monoclinic Ag2HgGeTeSe3 in Cm, monoclinic by ML-G0W0 with spin-orbit coupling => estimated band gap 0.37 eV
triclinic Rb3In8TeP3S11 in P1, triclinic by ML-HSE => estimated band gap 2.54 eV
monoclinic Na2LiCe3S6 in C2/m, monoclinic by ML-GW (G0W0@r2SCAN) => estimated band gap 1.93 eV
In3Ga3TeSe5Br6 in P-1 by ML-HSE => estimated band gap 2.54 eV
triclinic C14Cs10N2NiO4S4 in P-1, triclinic by ML-HSE => estimated band gap 2.76 eV
triclinic C2H6BaF4N5 in P-1, triclinic by ML-HSE => estimated band gap 6.11 eV
monoclinic K2Li2USe4 in C2/m, monoclinic by ML-HSE => estimated band gap 2.37 eV
hexagonal Co5(S2)(PS4)3 in P6_3/m, hexagonal by ML-HSE => estimated band gap 1.55 eV
monoclinic Rb5Tl3TeP3S11 in C2/m, monoclinic by ML-HSE => estimated band gap 1.48 eV
CsRb7Ta8Br48 in P-1 by ML-HSE => estimated band gap 2.77 eV
monoclinic KSrScSi2O7 in P2_1/c, monoclinic by ML-HSE => estimated band gap 6.65 eV
cubic BaPb3S4 in Pm-3m, cubic by ML-HSE => estimated band gap 1.04 eV
triclinic MgPbO3 in P-1, triclinic by ML-QSGW => estimated band gap 3.40 eV
Si3Bi6Se10S5 in Pmma by ML-HSE => estimated band gap 1.63 eV
YYb(OH)2F2 in P3m1 by ML-HSE => estimated band gap 1.66 eV
monoclinic titanium(IV) carbonate in P2_1/c, monoclinic by ML-DD-r2SCANH => estimated band gap 4.73 eV
orthorhombic Cd3La4O9 in Cmm2, orthorhombic by ML-HSE => estimated band gap 2.92 eV
tetragonal MgAl2ZrN4 in I-42m, tetragonal by ML-HSE => estimated band gap 3.91 eV
orthorhombic Sr6Fe3Pt14Au in Pmm2, orthorhombic by ML-HSE => estimated band gap 0.00 eV
YGe39AsS7Se32 in P1 by ML-HSE => estimated band gap 1.16 eV
tetragonal ThFeCH in P4_2/mmc, tetragonal by ML-HSE => estimated band gap 0.00 eV
tetragonal Ti2GeO6 in I4_1/amd, tetragonal by ML-DD-RSH-CAM with spin-orbit coupling => estimated band gap 4.89 eV
orthorhombic Zn2CaTe3 in Imm2, orthorhombic by an ML model of an optimally tuned hybrid with spin-orbit coupling => estimated band gap 2.80 eV
triclinic SrBeSn2F8 in P-1, triclinic by ML-HSE => estimated band gap 4.98 eV
triclinic Cs3K3Br2O2 in P-1, triclinic by ML-HSE => estimated band gap 2.53 eV
orthorhombic CoFe2S3 in Pmmn, orthorhombic by ML-HSE => estimated band gap 1.70 eV
rhombohedral AgTaAt6 in R-3, rhombohedral by ML-HSE => estimated band gap 1.32 eV
monoclinic Cs5TlCl6 in C2/m, monoclinic by ML-HSE06+D3 => estimated band gap 5.57 eV
triclinic Cd8Zn3RuTe12 in P1, triclinic by ML-HSE => estimated band gap 1.03 eV
monoclinic Cr12SnGe5Se28 in C2/m, monoclinic by ML-HSE => estimated band gap 0.00 eV
Ti16Co2CuS12 in P-62m by ML-HSE => estimated band gap 0.00 eV
tetragonal Al2SiTe in I-42d, tetragonal by an ML model of an optimally tuned hybrid with spin-orbit coupling => estimated band gap 1.57 eV